At the ML-r²SCAN level, amorphous H$_{43}$B$_{30}$N$_{21}$C$_{6}$ (1.964 g/cm3) (remark: a learned potential made the glass) shows an ε(0) of 5.66. At the ML-r²SCAN level, amorphous 54ZrO$_{2}$-35BaO-11SiO$_{2}$ (mol%) (remark: a learned potential made the glass) shows an ε(0) of 16.7. At the ML-r²SCAN level, amorphous Nb37Te30Se33 (remark: a learned potential made the glass) shows an ε(0) of 18.8. At the ML-r²SCAN level, amorphous Si$_{0.85}$Te$_{0.09}$P$_{0.06}$O$_{0.812}$N$_{0.812}$ (remark: a learned potential made the glass) shows an ε(0) of 6.93. At the ML-r²SCAN level, amorphous 80Ta$_{2}$O$_{5}$-20Al$_{2}$O$_{3}$ (mol%) (remark: a learned potential made the glass) shows an ε(0) of 15.4. At the ML-r²SCAN level, amorphous As$_{62}$Ge$_{15}$Se$_{23}$ (remark: a learned potential made the glass) shows an ε(0) of 14.2. According to ML-r²SCAN, amorphous Sn44S36Te20 (remark: a learned potential made the glass) has an ε(0) of 33.3. According to ML-r²SCAN, amorphous 57HfO$_{2}$-16.3La$_{2}$O$_{3}$-26.7ZrO$_{2}$ (mol%) (remark: a learned potential made the glass) has an ε(0) of 22.0. At the ML-r²SCAN level, amorphous B$_{0.69}$Al$_{0.26}$Si$_{0.05}$O$_{0.715}$N$_{0.54}$ (remark: a learned potential made the glass) shows an ε(0) of 5.67. At the ML-r²SCAN level, amorphous As$_{19}$P$_{39}$Si$_{42}$ (remark: a learned potential made the glass) shows an ε(0) of 12.1. At the ML-r²SCAN level, amorphous Ga18S22Se60 (remark: a learned potential made the glass) shows an ε(0) of 9.5. At the ML-r²SCAN level, amorphous 64.9ZrO$_{2}$-28.7HfO$_{2}$-6.4Al$_{2}$O$_{3}$ (mol%) (remark: a learned potential made the glass) shows an ε(0) of 21.0. At the ML-r²SCAN level, amorphous 96.9SiO$_{2}$-3.1B$_{2}$O$_{3}$ (mol%) (remark: a learned potential made the glass) shows an ε(0) of 3.71. According to ML-r²SCAN, amorphous 71.8HfO$_{2}$-21.2Sc$_{2}$O$_{3}$-7.1La$_{2}$O$_{3}$ (mol%) (remark: a learned potential made the glass) has an ε(0) of 20.5. According to ML-r²SCAN, amorphous Sn56Al44 oxide (remark: a learned potential made the glass) has an ε(0) of 12.4. According to ML-r²SCAN, amorphous Lu$_{38}$Ni$_{11}$Te$_{51}$ (remark: a learned potential made the glass) has an ε(0) of 18.0.